- Sr2V3O9 in P21, Sr migration by the vacancy mechanism, charge: 2, path: the easiest: ML-r2SCAN+U on a learned potential's paths activation energy for migration 1.49 eV
- sodium gadolinium fluoride in P1, no. 1, point defect Zr_Na: ML-r2SCAN with HSE06 band edges (remark: further charges may be stable) (0/-1) level relative to the valence band maximum 7.69 eV
- Mn24ZnSn7 in P-3, no. 147: ML-r²SCAN ΔHf -0.01 eV per atom
- Sr4V5As5O18 in P4/mmm, no. 123, (201) slab: ML-r²SCAN surface formation energy 0.82 J/m2